Surrogate-model predictions

compound	space group	system	functional	remark	result
4H-SiC	-	Ba_Si-Fe_i pair	ML-predicted HSE06	shallow levels aren't counted	thermodynamic 0/-1 level above the valence band 1.9 eV
Si-I	-	P_Si substitutional defect paired with one Cu atom in an interstitial position at nearest-neighbour distance	surrogate HSE06	shallow levels aren't counted	ε(+1/0) above the valence band maximum 0.74 eV
zinc-blende InP	F-43m	aluminum on the indium site paired with a hydrogen interstitial	ML-predicted HSE06	-	defect-pair binding energy for Al_In(0) + H_i(+1) → Al_In–H_i(+1) 0.15 eV
monoclinic HfO2	P21/c	nearest-neighbour pair of In occupying one Hf site and one O atom in an interstitial position	estimated HSE06	shallow levels aren't counted	ε(+1/0) above the valence band maximum 1.25 eV
monoclinic ZrO2	-	nearest-neighbor pair of an O atom at an interstitial site and interstitial F	ML-estimated HSE06	-	binding energy (positive if they attract) (F_i(-1) + O_i(-2) → F_i–O_i(-3)) 0.08 eV
theta-Al2O3	-	1NN complex of the Sr_Al substitutional defect with an extra O atom between lattice sites	ML-predicted HSE06	shallow levels aren't counted	E(+2/+1) − E_VBM 0.22 eV